These calculated values have been blurred a little, so none is exact.

Question: For H as an interstitial at the interface of GaAs on Ge(001) (0.78×10¹⁴ per cm²) (remark: another sort of site lies lower), what is the interfacial segregation energy relative to bulk GaAs in approximate DFT (r2SCAN)? Answer: about -0.45 eV.
The approximate DFT (r2SCAN) prediction for the (0 0 1) in-plane migration barrier of interstitial tin diffusion in germanium(IV) oxide (GeO2) (P42/mnm, rutile, doubly positive) (remark: r2SCAN's barrier changed by -0.31 eV from the smaller supercell to the larger, so it may not be converged in the cell's size; In r2SCAN, at the highest saddle, a mostly filled level lies 0.25 eV above the host's conduction edge, so with that method's gap the defect may not hold this charge there) is 2.9 eV.
According to approximate r2SCAN+rVV10 with HSE06 band edges, the p-SBH for the cubic Mo3Ge(100)/tetragonal gold(I) iodide (001) interface (remark: this method failed a lab check: a barrier's change between two metals on one substrate) equals 0.07 eV.
Q: What is the approximate hybrid DFT (HSE06) complex binding energy ((Va_{O}-H_{i})⁻¹ formed from Va_{O}⁰ + H_{i}⁻¹, positive = bound) for a pair made of a vacant oxygen site and hydrogen in an interstitial position in α-quartz germanium(IV) oxide (remark: the host may rearrange around H_i(-1))? A: about 0.6 eV.
This section concerns the Zn0.625Mg0.375Se0.6875Te0.3125/cadmium sulfide interface, coherently strained to (110)-oriented InP, whose band offset VBM(Zn0.625Mg0.375Se0.6875Te0.3125) − VBM(CdS) in approximate HSE06+SOC is about 0.69 eV.
For a pair made of arsenic on a lattice site and beryllium on a lattice site in carbon (C) (Fd-3m), the minimum energy found with respect to the nearest pair for charge -1 and defect–defect distance 3.56 Å at the approximate DFT (r2SCAN) level of theory is 0.92 eV.
Note on Cd in place of Ga at the interface of InAs on GaSb(001) (1.33×10¹⁴ per cm²): interfacial segregation energy relative to bulk GaSb with approximate DFT (r2SCAN) is -0.05 eV.
Approximate r2SCAN+rVV10 predicts the work per unit area to rigidly separate the interface for monolayer α-In2Se3 (tetrahedral In down) on Au(110) to be 0.94 J m-2.
For palladium containing dissolved sulfur at 700 kelvin, the approximate DFT (r2SCAN) strongest segregation energy is about -1.4 eV.
